formula & symmetry & method & permittivity at 633 nm (ε2) \\
\hline
NaLa4Ni3Ru8Pt12 & I-42m, No. 121 & ML-DFT (r2SCAN) & 29.2 \\